Crystal, Method, Remark, Formation energy [eV/atom]
"Se-Te-Sb glass (25 at.% Te and 3 at.% Sb, balance Se)", ML-r²SCAN+rVV10, a learned potential made the glass, 0.1